Machine-learning estimates, not calculations

Crystal & Case & Functional & Migration barrier [eV] \\
\hline
3C-CSi & $\mathrm{Sc_{i}}$ diffusion, q = +1 & ML-HSE & 2.09 \\